ML estimates (not simulated directly):

* amorphous Sr66B34 oxynitride with 27% N: ML-r2SCAN with HSE06's shift (remark: a learned potential made the glass; this method failed a lab check) estimated Tauc band gap 3.7 eV
* O4Rb2SnSr(010) surface in No. 7: ML-r²SCAN γ_surf 0.5 J/m²